Neural-network predictions (not first-principles results).

compound, space group, theory, ε(0)
orthorhombic SiS₃, "Cmcm, #63", ML-r2SCAN and r2SCAN+rVV10, 6.3
rhombohedral ScSI, "R-3c, #167", ML-r2SCAN and r2SCAN+rVV10, 12
triclinic La₈Ga₂Ti₂O₁₉, "P-1, #2", ML-r2SCAN+U and HSE06, 29
cubic Na₃SrSi₄As₆P, "I-43m, #217", ML-r2SCAN0, 15